These calculated values have been blurred a little, so none is exact

- zinc-blende GaSb, 1NN complex of the Be_Ga substitutional defect with a single Ga atom replacing Sb: approximate HSE06 (remark: Ga_Sb(0) may not be converged) binding energy (positive if they attract) (Be_Ga(-1) + Ga_Sb(0) → Be_Ga–Ga_Sb(-1)) -0.41 eV
- α-quartz SiO2, complex of aluminum in place of one silicon atom and magnesium replacing a silicon atom: approximate HSE06 position of the -1/-2 level above the VBM 3.61 eV
- C in Fd-3m, C-site Al with an adjacent C vacancy with charge -2, diamond-cubic, unpaired electrons: 1: approximate r2SCAN (remark: The r2SCAN search in the smaller supercell gave a path whose top lies 0.2 eV above this path's highest saddle in that same cell) rate-limiting migration barrier (in all three dimensions) 7.02 eV
- monoclinic HfO2, single N atom replacing O as a nearest neighbour of La on the Hf sublattice: approximate HSE06 (remark: La_Hf–N_O(0) has rearranged away from the named sites; the host may rearrange around La_Hf–N_O(0)) position of the 0/-2 level above the VBM 2.19 eV
- wurtzite GaN in P63mc, nearest-neighbour configuration of the C-on-N substitution and the Cd-on-Ga substitution: approximate HSE06 defect-pair binding energy for C_N(0) + Cd_Ga(-1) → C_N–Cd_Ga(-1) 0.62 eV
- cubic ZnS, V_Zn-H_i pair: approximate HSE06 neutral binding energy 4.09 eV
- 4H-SiC, F_C substitution next to interstitial F: approximate HSE06 energy lowering upon pairing, F_C(+3) + F_i(-1) → F_C–F_i(+2) 4.85 eV
- AlN, Mn_int [+1], wurtzite: approximate r2SCAN (remark: The lowest form's or the saddle's largest moves, in the smaller cell and then in HSE06, add up to over 0.8 Å, so HSE06's value is less sure; At the highest saddle the closed shell isn't the lowest electronic state; If the spin changes on the way, to 4 unpaired electrons, the barrier in r2SCAN could be as low as 0.92 eV; If the spin changes on the way, to 4 unpaired electrons, the barrier in HSE06 could be as low as 0.72 eV; If the spin changes on the way, to 2 unpaired electrons, the barrier in r2SCAN in the smaller cell could be as low as 1.69 eV) activation energy for migration (within the (0 0 1) plane) 3.1 eV
- wurtzite ZnO in P63mc, 1NN complex of one Sn atom in place of a host Zn atom with N on the O sublattice: approximate HSE06 fixed-charge binding energy for N_O(-1) + Sn_Zn(+2) → N_O–Sn_Zn(+1) 2.14 eV
- sapphire (Al2O3), Hf replacing an Al atom paired with a H atom at an interstitial site: approximate HSE06 binding energy (attraction positive) for Hf_Al(-1) + H_i(-1) → Hf_Al–H_i(-2) 0.73 eV
- TiO2, +4 state of interstitial Sn, anatase: approximate r2SCAN (remark: In r2SCAN a form with the displaced host atom further from the guest, or the host further rearranged, lies up to 0.2 eV below the lowest compact form) hopping barrier for long-range diffusion (in all three dimensions) 1.53 eV
- zinc-blende GaP, Ga vacancy paired with a vacancy on the P site: approximate HSE06 transition level for 0/-2 relative to the VBM 0.95 eV
- β-Ga2O3, Cl-on-O substitution adjacent to Li occupying one Ga site: approximate HSE06 (remark: the host may rearrange around Cl_O–Li_Ga(+2)) pair binding energy at total charge +2 0.41 eV
- baddeleyite (ZrO2), Si_Zr-H_i pair: approximate HSE06 pair binding energy for a Fermi level at mid-gap 0.71 eV
- hexagonal La2O3 in P-3m1, H_i interstitial beside aluminum replacing a lanthanum atom: approximate HSE06 neutral complex dissociation energy 1.02 eV
- zircon (ZrSiO4), complex of a single Zr vacancy and P substituting for Si at nearest-neighbour separation: approximate HSE06 (remark: the host may rearrange around P_Si–v_Zr(+1); P_Si–v_Zr can rearrange into a lower defect; the host may rearrange around v_Zr(0)) reaction energy gain for P_Si(+1) + v_Zr(0) → P_Si–v_Zr(+1) 0.25 eV
- fluorite CaF2, Y at a Ca site beside substitutional La on the Ca sublattice: approximate HSE06 (remark: the host may rearrange around La_Ca–Y_Ca(0); the host may rearrange around La_Ca–Y_Ca(-1)) energy of the 0/-1 transition below the conduction band bottom 0.56 eV
- zinc-blende InP in F-43m, first-neighbour pair formed by O at a site normally held by P and Be substituting for In: approximate HSE06 ε(+2/0) above the valence band maximum 0.05 eV
- Si in Fd-3m, tin migration by the interstitial mechanism, diamond-cubic, charge 0: approximate r2SCAN (remark: In r2SCAN a form with the displaced host atom further from the guest, or the host further rearranged, lies up to 0.1 eV below the lowest compact form) migration enthalpy (in all three dimensions) 0.13 eV
- crystalline InGaZnO4, with Ga and Zn ordered in rows, W on In's site next to a vacancy of In: approximate HSE06 (remark: W_In(+3) may not be converged) stabilization energy of the pair in W_In(+3) + v_In(-2) → W_In–v_In(+1) 3.35 eV
- romarchite (SnO), single Na atom replacing Sn immediately neighbouring Y substituting for Sn: approximate HSE06 binding energy for all-neutral constituents 1 eV
- rutile SnO2 in P42/mnm, Al on the Sn site: approximate HSE06 0/-1 level relative to the VBM 0.33 eV
- fcc Al, H interstitial: approximate r2SCAN activation energy for migration (in all three dimensions) 0.37 eV
- cuprite Cu2O, mobile interstitial Ni carrying total charge 0: approximate r2SCAN (remark: At the highest saddle the closed shell isn't the lowest electronic state) energy barrier for diffusion (excluding formation) (in all three dimensions) 1.04 eV